Estimates, from a fitted model

# ML-estimated Debye temperature [K]; ML-estimated heat conductivity [W/(m K)]
MgNbPd2Sn2: 278, 3.8
Hf₃Ni₃Sn₄: 311, 7.7
V₄P₃O₁₅: 552, 5.3
Zr₂Ni₀.₅₈Fe₀.₄₂: 229, 6.9
Mn₂.₉₅Ga₀.₈₁Si₀.₁₉: 397, 6.8
KBr₀.₆Cl₀.₄: 190, 3.0
CeGe₂C: 316, 13
CaTi₂Si₂B₂O₁₂: 675, 3.4